Machine-learning estimates, not calculations

formula & functional & remark & work of separation [J/m²] \\
\hline
P-6m2 WC(10-10) on P42/nmc HgI2(001) & ML-predicted r2SCAN+rVV10 & this method failed a lab check: work of separation & 0.4 \\
film of cubic Sr$_{3}$SnO (110) on tetragonal LiOH (001) & ML-predicted r2SCAN+rVV10 & this method failed a lab check: work of separation & 0.6 \\
film of monoclinic CoGe (100) on wurtzite-derived Zn$_{2}$PN$_{3}$ (100) & ML-predicted r2SCAN+rVV10 & this method failed a lab check: work of separation & 1.5 \\
film of tetragonal NbAs (101) on bcc Na (111) & ML-predicted r2SCAN+rVV10 & - & 1.5 \\
Cmcm AgCuS(010) on F-43m ThNiSn(110) & ML-predicted r2SCAN+rVV10 & - & 2.1 \\
P6222 TaGe2(0001) on P63/mmc SrCuAs(11-20) & ML-predicted r2SCAN+rVV10 & this method failed a lab check: work of separation & 1.8 \\
film of hexagonal Cr$_{2}$AlC (0001) on monoclinic Nb$_{2}$O$_{5}$ (100) & ML-predicted r2SCAN+rVV10 & this method failed a lab check: work of separation & 2.6 \\
film of rhombohedral Ba$_{2}$NF (01$\bar{1}$2) on hexagonal CaAgP (10$\bar{1}$0) & ML-predicted r2SCAN+rVV10 & - & 1.2 \\
film of orthorhombic BaZnOS (110) on rhombohedral Th$_{3}$N$_{4}$ (0001) & ML-predicted r2SCAN+rVV10 & - & 1.7 \\
Ni (001)/rock salt-type HfN (001) stack & ML-predicted r2SCAN+rVV10 & this method has passed no lab check, and failed one on pairs that react & 3.8 \\
film of cubic CoSi$_{2}$ (111) on fcc Cu (100) & ML-predicted r2SCAN+rVV10 & - & 3 \\
film of cubic TiRu (110) on cubic FeSi (110) & ML-predicted r2SCAN+rVV10 & this method failed a lab check: work of separation & 4.9 \\
Na (110)/TaN-terminated ε-Fe2N-type Ta$_{2}$N (10$\bar{1}$1) stack & ML-predicted r2SCAN+rVV10 & this method has passed no lab check, and failed one on pairs that react & 1.2 \\
film of hexagonal Sc$_{5}$Si$_{3}$ (10$\bar{1}$0) on Heusler Co$_{2}$MnGe (110) & ML-predicted r2SCAN+rVV10 & - & 3.6 \\
film of tetragonal TaO$_{2}$ (101) on SiO$_{2}$ (101) [P4$_{1}$2$_{1}$2] & ML-predicted r2SCAN+rVV10 & this method failed a lab check: work of separation & 2.7 \\
Pnma TlAgTe(100) on P4/nmm PrOI(001) & ML-predicted r2SCAN+rVV10 & - & 0.2 \\
Pt (111)/TaN (110) (rock salt type) stack & ML-predicted r2SCAN+rVV10 & this method has passed no lab check, and failed one on pairs that react & 4.7 \\
film of orthorhombic Sr$_{2}$Si (010) on rhombohedral Y$_{6}$WO$_{12}$ (10$\bar{1}$1) & ML-predicted r2SCAN+rVV10 & - & 1.7 \\
I-4 Zr3Te(100) on P4/nmm LaCuOS(001) & ML-predicted r2SCAN+rVV10 & this method failed a lab check: work of separation & 3 \\
film of hexagonal WC (11$\bar{2}$0) on hexagonal MoC (10$\bar{1}$0) & ML-predicted r2SCAN+rVV10 & - & 5.3 \\
film of tetragonal PdHg (110) on hexagonal PtSn (10$\bar{1}$0) & ML-predicted r2SCAN+rVV10 & - & 1.7 \\
film of tetragonal Rb$_{2}$HgO$_{2}$ (101) on tetragonal CsAgO (110) & ML-predicted r2SCAN+rVV10 & - & 0.5 \\
Pm-3m ScAl3(110) on R-3 CaSnO3(01-12) & ML-predicted r2SCAN+rVV10 & this method failed a lab check: work of separation & 2 \\
film of orthorhombic CaAg (111) on fcc Pb (111) & ML-predicted r2SCAN+rVV10 & - & 1.2 \\
Be (0001)/sinoite-type Si$_{2}$N$_{2}$O (010) stack & ML-predicted r2SCAN+rVV10 & this method failed its lab check & 1.9 \\
Fm-3m CdF2(111) on Fm-3m Rb2Te(111) & ML-predicted r2SCAN+rVV10 & - & 0.3 \\
Cd (0001)/Ca-terminated orthorhombic perovskite-type CaTiO$_{3}$ (010) stack & ML-predicted r2SCAN+rVV10 & this method failed a lab check: a work of adhesion's change between two substrates & 0.5 \\
P42/mnm CoF2(100) on Pna21 BeSiN2(010) & ML-predicted r2SCAN+rVV10 & - & 1.8 \\
film of hexagonal Cd (0001) on tetragonal Nb$_{3}$B$_{2}$ (110) & ML-predicted r2SCAN+rVV10 & - & 2.5 \\
film of orthorhombic Ru$_{2}$Si (010) on orthorhombic MgTe$_{2}$O$_{5}$ (001) & ML-predicted r2SCAN+rVV10 & this method failed a lab check: work of separation & 1 \\
film of hexagonal Hf (10$\bar{1}$1) on cubic AlAs (100) & ML-predicted r2SCAN+rVV10 & this method failed a lab check: work of separation & 2.8 \\
film of orthorhombic CaCl$_{2}$ (110) on monoclinic Ta$_{2}$O$_{5}$ (111) & ML-predicted r2SCAN+rVV10 & - & 0.6 \\